Estimates, from a fitted model

Columns: ML-estimated fundamental band gap [electronvolts]; ML-estimated melting point [K]; ML-estimated Debye temperature [K]; ML-estimated heat of formation [eV/atom]; ML-estimated incompressibility [GPa]
Nb$_{0.5}$V$_{0.5}$Ag$_3$Te$_4$, 0.86 950 139 -0.22 23.3
Yb$_3$ErS$_6$, 1.92 1900 264 -2.23 74
Ge$_{0.2}$PSn$_{0.8}$ (#107), 0.45 860 279 -0.11 57
GdZn$_3$P$_3$, 0.71 1500 346 -0.75 73
Cs$_{1.8}$Ag$_{0.2}$Mo$_3$Se$_3$O$_{16}$, 2.66 900 258 -1.61 35.4
K1.2375Rb0.0125Bi7.25Pb3.5Se15, 0.46 1000 166 -0.44 40.7
RbPbBr$_{2.4}$Cl$_{0.6}$, 2.68 710 125 -1.44 16.3
CaNd$_2$V$_2$NiO$_9$, 1.32 1900 489 -2.99 148